ML estimates for known or invented materials:

| Crystal | Space group | Functional | Remark | Gap slope with pressure [meV/GPa] |
|---|---|---|---|---|
| CuPtYO4 | Pmmn | ML-r²SCAN | - | 9 |
| CaLaMnSnO6 | P1 | ML-r2SCAN+U | - | -26 |
| Nd6ZnO7(PO4)2 | C2, No. 5 | ML-r²SCAN | 4f levels left out | 20 |
| Ca2PdCl6 | P21/c | ML-r2SCAN+rVV10 | - | -32 |
| In2PbS4 | C2/m | ML-r2SCAN+rVV10 | - | -32 |
| CrNbO4 | C2 | ML-r2SCAN+U | - | -8 |
| Ba3Ge2Te5Se6 | P-1, No. 2 | ML-r2SCAN+rVV10 | - | -63 |
| Pb2ThS4 | I-42d, No. 122 | ML-r2SCAN+rVV10 | - | -47 |